Surrogate-model predictions

When B on Hf's site next to Lu on Hf's site in polar orthorhombic HfO2 in Pca21 is calculated with ML-predicted HSE06, the charge-conserving binding energy for B_Hf(+2) + Lu_Hf(0) → B_Hf–Lu_Hf(+2) is 1.12 eV.